Estimated by a model fitted to DFT

Crystal  Symmetry  Case  Method  Result
θ-Al2O3  -  Si_Al-Te_O pair  ML-estimated HSE06  binding energy for Si_Al(+1) + Te_O(0) → Si_Al–Te_O(+1) 0.46 eV
diamond cubic Si  -  extra, interstitial O atom next to an O atom at an interstitial site  ML-predicted HSE06  binding energy at E_F = mid-gap 0.64 eV
wurtzite GaN  -  Lu substituting for Ga beside Cd replacing a Ga atom  ML-HSE06  binding energy when E_F lies at the valence band's top 0.06 eV
zinc-blende SiC  -  C at a site normally held by Si next to an interstitial Cr atom  ML-estimated HSE06  binding energy with the Fermi level at mid-gap 1.66 eV
monoclinic ZrO2  P21/c  substitutional Si on the Zr site and one Lu atom in place of a host Zr atom side by side  ML-HSE06  binding energy for all-neutral constituents 0.77 eV
o-HfO2  Pca21  Lu_Hf-Ti_Hf complex  ML-estimated HSE06  binding energy (positive if they attract) (Lu_Hf(0) + Ti_Hf(0) → Lu_Hf–Ti_Hf(0)) 0.24 eV
Hf0.5Zr0.5O2 in hafnia's polar orthorhombic form, with Hf and Zr in alternate (001) planes  -  vacant Zr site adjacent to one Cu atom in place of a host Hf atom  ML-estimated HSE06  binding energy of the pair in charge state -3 0.89 eV
β-Si3N4  P63/m  Be_Si-C_N pair  ML-HSE06  binding energy when E_F lies at the conduction band's bottom -1.99 eV